Estimates from a network trained on simulations

compound  space group  functional  index of refraction
NiZn2(PO4)2  P21/c  ML-r²SCAN  1.7